Rough figures, taken from calculations and perturbed at random

When the first-neighbour pair formed by the N_i defect and Nb on the Hf sublattice in monoclinic HfO2 is calculated with approximate HSE06 (remark: Nb_Hf–N_i(-3) can rearrange into a lower defect; Nb_Hf–N_i can rearrange into a lower defect), the transition level for -3/-4 relative to the VBM is 5.16 eV.